Output of a DFT surrogate.

[ML-r²SCAN] Ni3B/ZnO(0001) stack: interface energy = 1.80 J/m²